ML estimates for real and hypothetical materials (not first-principles results)

When an orthorhombic Ga2BeSe4(110) slab [Pmn2_1] is calculated with ML-r²SCAN+rVV10, the E_surf is 0.56 J/m².

We ran ML-r²SCAN+rVV10 with HSE06 band edges on the point defect Mg_{La} in tetragonal LaPS4 [I4_1/acd] (remark: further charges may be stable) and found that its (0/1−) CTL above the VBM is 1.00 eV.